| Formula | Symmetry | Case | Functional | Remark | Result |
|---|---|---|---|---|---|
| Al | I4/mmm, #139 | dilute V dopant | ML-r²SCAN | - | enthalpy of dissolution of the solute from its elemental form -0.65 eV |
| 1L-ZrSe2 in contact with In(101) | - | - | ML-r²SCAN+rVV10 with HSE06 band edges | this method failed a lab check | Schottky barrier to the conduction band 0.21 eV |